Surrogate-model predictions

## TiO2 in P42/mnm, interstitial Mo diffusion, rutile, charge +2
ML-estimated HSE06 results
rate-limiting migration barrier: 1.8 eV

## polar orthorhombic HfO2, Co in interstitial configuration in the +2 charge state
ML-estimated HSE06 results
long-range migration barrier: 2.84 eV

## bixbyite Sc2O3, As_i^+3
ML-r2SCAN results
long-range migration barrier: 1.96 eV

## Si3N4, interstitial Br atoms, q = +3, β-phase
surrogate HSE06 results
migration barrier: 0.76 eV